A fitted model's guesses for materials that may not exist

With an ML model of the study of adsorption in HSE06 (starting from r²SCAN+rVV10's structures), we obtain for Hf4F3N(01-18) surface (space group R-3m, #166) an adsorption energy E_ads of O at the HSE06 level of -2.56 eV.
Calculations on Co23Si6(111) surface (space group Fm-3m, #225) with an ML model of the study of adsorption in HSE06 (starting from r²SCAN+rVV10's structures) yield an adsorption energy E_ads of O at the HSE06 level of -0.29 eV.
With ML-r²SCAN, we obtain for BiZn3S4(010) surface (space group Pmn2_1, #31) an adsorption energy E_ads of H at the r2SCAN level of -0.18 eV.
With ML-RPBE, we obtain for Si24Ni35Ge16Pd2Pt3(101) surface (space group I-4, #82) an E_ads(N) from RPBE of 0.26 eV.
With ML-BEEF-vdW, on RPBE's structures, we obtain for the (0001) surface of Rb2Ti5B2Te5Pd30 (space group P31m) a H adsorption energy (BEEF-vdW) of -0.09 eV.
With ML-RPBE, we obtain for the (131) surface of ScHf5N6 (space group C2/m) a RPBE adsorption energy of CO of -0.90 eV.
Calculations on HfGeO4(112) surface (space group I4_1/a, #88) with an ML model of the study of adsorption in HSE06+D4 (starting from r²SCAN's structures) yield a H* adsorption energy ΔE_ads (hybrid DFT, HSE06+D4) of -0.44 eV.
With an ML model of the study of adsorption in HSE06 (starting from r²SCAN's structures), we obtain for BeAgSb(103) surface (space group P4/nmm, #129) an adsorption energy E_ads of S at the HSE06 level of -0.78 eV.